Estimated by a model fitted to DFT

ML-estimated r2SCAN+rVV10 predicts that Ti3InN (111) on top of Ge (111) (remark: this method failed a lab check: work of separation) has an ideal work of separation of 2.64 J m-2.
ML-estimated r2SCAN+rVV10 gives FeRh (100) on top of YB2 (11-20) an ideal work of separation of 3.55 J m-2.
ML-estimated r2SCAN+rVV10 gives Pnma NiGe(011) on Pnma Ni3B(001) an ideal work of separation of 4.3 J m-2.
ML-estimated r2SCAN+rVV10 gives Tl(0001) on YTaO4(010) (M′-fergusonite structure) (remark: this method failed a lab check: a work of adhesion's change between two substrates) an ideal work of separation of 0.48 J m-2.
ML-estimated r2SCAN+rVV10 predicts that Ta (110) on top of LaCd (100) has an ideal work of separation of 2.51 J m-2.
ML-estimated r2SCAN+rVV10 gives TaN (10-11) (P-6m2) on top of HfIr3 (100) an ideal work of separation of 5.44 J m-2.
ML-estimated r2SCAN+rVV10 gives Fm-3m TaC(100) on P21/m ZrTe3(001) an ideal work of separation of 0.84 J m-2.
ML-estimated r2SCAN+rVV10 predicts that HfIr3 (111) on top of Cu (100) has an ideal work of separation of 3.91 J m-2.
ML-estimated r2SCAN+rVV10 gives BaAgSb (11-20) on top of KO (111) an ideal work of separation of 0.62 J m-2.
ML-estimated r2SCAN+rVV10 gives Cu3Al (021) on top of PbClF (001) (remark: this method failed a lab check: work of separation) an ideal work of separation of 0.46 J m-2.
ML-estimated r2SCAN+rVV10 predicts that YZn (100) on top of NdSb (100) has an ideal work of separation of 1.6 J m-2.
ML-estimated r2SCAN+rVV10 gives Pb (111) on top of SrPd5 (0001) an ideal work of separation of 2.73 J m-2.